{"formula": "Ti2YGeSi4", "sg": "Fdd2", "xc": "ML-HSE06", "predicted energy band gap [eV]": 0.00}
{"formula": "β-Al0.75Ga1.25O3/β-Al1.5In0.5O3 on β-Al1.25Ga0.75O3(010)", "xc": "an ML model of a dielectric-dependent hybrid+SOC", "remark": "this method failed a lab check", "conduction band offset Ec(second layer) − Ec(first layer) [eV]": -0.10}
{"formula": "Sc3KTe4", "sg": "R-3m", "xc": "ML-r2SCAN", "bulk modulus K [GPa]": 44.0}
{"formula": "CdBr2", "sg": "P-3m1", "xc": "ML-r2SCAN+rVV10", "effective hole mass [m_0]": 1.77}
{"formula": "Ta2Ni(110)/triclinic HfZrO4(001) [baddeleyite (001)] junction", "xc": "ML-r2SCAN+rVV10", "remark": "this method failed a lab check", "work of separation [J/m^2]": 2.93}
{"formula": "CuTb3O8", "sg": "P-62m", "xc": "ML-r2SCANh", "remark": "without LO-TO splitting", "maximum zone-center phonon frequency (no LO-TO splitting) [1/cm]": 907}
{"formula": "YPaO4", "sg": "P42/mmc", "xc": "ML-HSE06", "ΔHf [eV atom⁻¹]": -3.83}
{"formula": "Li(110) on Si3N4(10−10) (α-silicon nitride structure)", "xc": "ML-r2SCAN+rVV10", "remark": "this method failed a lab check", "work of separation [J/m^2]": 2.59}